Machine-learning estimates, not calculations

According to surrogate hybrid DFT (HSE06), Bi on Ge's site next to interstitial Li in diamond-cubic Ge [Fd-3m] (remark: shallow levels aren't counted) has a (+2/0) thermodynamic transition level below the conduction band edge of 0.17 eV.